Machine-learning estimates, not calculations

Formula, Functional, Remark, Work of separation [J/m²]
Pmmn TaNi₃(001)/R3̄ Y₆WO₁₂(101̄1) junction, surrogate r2SCAN+rVV10, this method failed a lab check: work of separation, 2.13